Surrogate-model predictions (not calculations):

Within ML-r²SCAN, V6GeAs (space group Pm-3) is found to have a shear modulus μ of 95 GPa.
Within ML-r²SCAN, Y2AlGe (space group Amm2) is found to have an enthalpy of formation of -0.80 eV per atom.
Within ML-HSE06 + SOC, Al0.3125Ga0.6875As/In0.3125Ga0.6875As on GaAs(001) (remark: this method failed a lab check) is found to have a conduction band discontinuity ΔE_c (positive if higher in In0.3125Ga0.6875As) of -0.54 eV.
Within ML-r²SCAN, Hf0.6Ta0.28Zr0.12O2.14 glass (remark: a learned potential made the glass) is found to have a low-frequency dielectric constant of 19.7.
Within ML-r2SCAN with HSE06 band edges, a substitutional C impurity at the N site (C_N) in ScAl7N8 (space group Cm) (remark: further charges may be stable) is found to have a (0/-) acceptor level above the valence band of 1.96 eV.
Within ML-r²SCAN, Y6Zn10Re3Pd4 (space group Imm2) is found to have a shear modulus μ of 42.4 GPa.
Mg_i diffusion in CsMgAs (space group P4/nmm) (ion charge: 3, path: the easiest) was studied in ML-r2SCAN on a learned potential's paths, where its migration energy equals 0.52 eV.
Within ML-r²SCAN, the (1 1 2) facet of Li2PdP (space group P42/mmc) is found to have an electron work function of 3.62 eV.
Within ML-r2SCAN+rVV10, Pt(111)/ZrC(001) (remark: this method failed a lab check) is found to have a W_sep of 3.45 J/m².
The (0 1 1) facet of K2AgAlP2 (space group Ibam) (from the bulk band edges) was studied in ML-HSE, where its IP equals 3.81 eV.
Mg3Sn9Te6S2Cl8 (space group Pmn21) was studied in ML-r²SCAN, where its optical dielectric constant equals 9.0.
Within ML-r²SCAN, the (0 0 1) facet of GeTcO4 (space group P21/c) is found to have an IP of 6.16 eV.
the SiGe (Ge content 34.375%)/SiGe (Ge content 3.125%) heterojunction, strained to Si0.25Ge0.75 (110) was studied in ML-HSE06 + SOC (remark: this method failed a lab check), where its valence band discontinuity ΔE_v (positive if higher in Si0.65625Ge0.34375) equals 0.16 eV.
bilayer CuVAs2Se6 was studied in ML-r2SCAN+rVV10 (remark: this method failed a lab check), where its work of separation W_sep equals 0.309 J/m².
Sr2CaFe2Cu4 (space group Cmm2) was studied in ML-r²SCAN, where its plasma frequency ω_p equals 2.36 eV.
Within ML-r²SCAN, Pt2Cu (space group Fd-3m) is found to have a plasma frequency ω_p of 5.76 eV.